Estimates for ideal, clean interfaces

At the surrogate r2SCAN+rVV10 level, P-62m Pd2Si(10-10) on I4/m Nb5Se4(100) shows a W_sep of 1.07 J/m². At the surrogate r2SCAN+rVV10 level, tetragonal InGaP₂ (100) [zincblende (110)] on an orthorhombic LaGaO₃ (001) substrate shows a W_sep of 1.42 J/m². According to surrogate r2SCAN+rVV10, L12-ordered CuAu₃ (110) on a cubic LuRh₂ (100) substrate has a W_sep of 3.67 J/m². According to surrogate r2SCAN+rVV10, hexagonal TaB₂ (10-11) on an orthorhombic Na₂PtO₂ (011) substrate (remark: this method failed a lab check: work of separation) has a W_sep of 0.71 J/m². According to surrogate r2SCAN+rVV10, Fm-3m Au(111) on Pnnm Bi2O2S(110) (remark: this method failed a lab check: work of separation) has a W_sep of 0.66 J/m². According to surrogate r2SCAN+rVV10, Pnma CoB(001) on Pm-3m PrB6(111) has a W_sep of 3.27 J/m². According to surrogate r2SCAN+rVV10, orthorhombic Sr₂Si (100) on an orthorhombic Mg₂SiO₄ (010) substrate has a W_sep of 1.81 J/m². At the surrogate r2SCAN+rVV10 level, perovskite KTaO₃ (110) on an orthorhombic GeSe (001) substrate shows a W_sep of 0.79 J/m². At the surrogate r2SCAN+rVV10 level, Cu(001) on IrO2(100) (rutile structure) (remark: this method has passed no lab check, and failed one on pairs that react) shows a W_sep of 2.64 J/m². According to surrogate r2SCAN+rVV10, cubic LaMg (111) on an orthorhombic SrCaGe (001) substrate (remark: this method failed a lab check: work of separation) has a W_sep of 1.16 J/m². At the surrogate r2SCAN+rVV10 level, Fm-3m Pt(111) on Pbcm PbO(100) (remark: this method failed a lab check: work of separation) shows a W_sep of 1.11 J/m². According to surrogate r2SCAN+rVV10, Fm-3m HoS(100) on Fm-3m Al(110) has a W_sep of 1.26 J/m².